A fitted model's guesses for possibly hypothetical materials (not calculations):

Calculations on a TaB2(0001) contact on ScAlO3(100), lattice match 3 with ML-r²SCAN+rVV10 with HSE06 band edges (remark: this method failed a lab check) yield an n-SBH of 1.96 eV.
Calculations on a Zr2Ni(110) contact on BeO(0001)A with ML-r²SCAN+rVV10 with HSE06 band edges (remark: this method failed a lab check) yield an n-SBH of 4.45 eV.
With ML-r²SCAN+rVV10 with HSE06 band edges, we obtain for a HoTl(110) contact on cubic CdS(110) (remark: this method failed a lab check; 4f levels left out) an n-SBH of -0.14 eV.
With ML-r²SCAN+rVV10 with HSE06 band edges, we obtain for a MoSi2(110) contact on hexagonal CdSe(10-10) (remark: this method failed a lab check) an n-SBH of 0.06 eV.
Calculations on a TiSi2(021) [Cmcm] contact on Pb2OClF(010) with ML-r²SCAN+rVV10 with HSE06 band edges (remark: this method failed a lab check) yield an n-SBH of 0.77 eV.
Calculations on a Pd(100) contact on SnS2(0001) with ML-r²SCAN+rVV10 with HSE06 band edges (remark: this method failed a lab check) yield an n-SBH of 0.55 eV.
With ML-r²SCAN+rVV10 with HSE06 band edges, we obtain for a SrRuO3(010) contact on InGaAs2(100) [zincblende (110)] (remark: this method failed a lab check) an n-SBH of 0.18 eV.
With ML-r²SCAN+rVV10 with HSE06 band edges, we obtain for a hexagonal NbN(10-11) contact on HfS2(0001) (remark: this method failed a lab check) an n-SBH of 0.20 eV.
With ML-r²SCAN+rVV10 with HSE06 band edges, we obtain for a TiSi2(010) [Fddd] contact on PbSe(100) (remark: this method failed a lab check) an n-SBH of -0.19 eV.
Calculations on a Ta2C(01-11) contact on BaGeO3(001) with ML-r²SCAN+rVV10 with HSE06 band edges (remark: this method failed a lab check) yield an n-SBH of 0.34 eV.
With ML-r²SCAN+rVV10 with HSE06 band edges, we obtain for a Ta2N(10-10) contact on NaCl(100) (remark: this method failed a lab check) an n-SBH of 1.46 eV.
With ML-r²SCAN+rVV10 with HSE06 band edges, we obtain for a cubic TaN(100) contact on rhombohedral Ga2O3(10-11) (remark: this method failed a lab check) an n-SBH of 0.30 eV.
With ML-r²SCAN+rVV10 with HSE06 band edges, we obtain for a NdGa2(0001) contact on Te4O9(0001) (remark: this method failed a lab check; 4f levels left out) an n-SBH of 0.21 eV.
With ML-r²SCAN+rVV10 with HSE06 band edges, we obtain for a ZrSi(010) contact on Cu3TaS4(110), lattice match 2 (remark: this method failed a lab check) an n-SBH of 1.40 eV.
Calculations on a NdPt2(110) contact on CoAl2O4(100) with ML-r²SCAN+rVV10 with HSE06 band edges (remark: this method failed a lab check; 4f levels left out) yield an n-SBH of 2.73 eV.
With ML-r²SCAN+rVV10 with HSE06 band edges, we obtain for a tetragonal MoO2(100) contact on Ca2Si(100) (remark: this method failed a lab check) an n-SBH of 0.80 eV.